Task: estimate the ML-r2SCAN with HSE06 band edges result for a vanadium nitride/H-terminated diamond(100) stack (remark: this method failed a lab check).
Answer: electron barrier 4.9 eV

Task: estimate the ML-r2SCAN meta-GGA result for O in hcp Co at 850 K.
Answer: free energy of segregation to grain boundaries -0.9 eV

Q: What does an ML model of a dielectric-dependent hybrid with spin–orbit coupling give for the interface of SrxPb1−xSnO3 (x = 0.5) with potassium tantalate on a (001) Ba0.5Pb0.5Zr0.5Ge0.5O3 substrate (remark: this method failed a lab check)?
A: The electron barrier from the first layer into the second is -0.1 eV.

Task: estimate the ML-r2SCAN meta-GGA result for Mn3PdSiSnZn2(11-23) (space group R3, No. 146).
Answer: surface energy 1.1 J/m²